# Approximate values from a learned model for possibly hypothetical materials

When K3AuSi4 (R-3c) is calculated with ML-DFT-r2SCAN, the vibrational free energy (50 K) is 31.4 meV/atom.